Estimates for ideal, clean interfaces

hexagonal Nb₃Te₄(101̄0) deposited on tetragonal AgYTe₂(001)
functional: ML-predicted r2SCAN+rVV10
remark: this method failed a lab check: work of separation
ideal work of separation (W_sep): 0.68 J/m2

Pm-3m MgPd(111) on Cmc21 Ca3Ti2O7(100)
functional: ML-predicted r2SCAN+rVV10
remark: this method failed a lab check: work of separation
ideal work of separation (W_sep): 1.39 J/m2